Properties predicted by machine learning for possibly hypothetical materials (not calculations)

compound  space group  method  second-order elastic constant C11 [GPa]
Ba2InNbO6  #12  ML-r²SCAN  255
Ni2ZnSi  #225  ML-r²SCAN  225
ScHfAs  #129  ML-r²SCAN  163
Nb2CrFe3  #139  ML-r²SCAN  265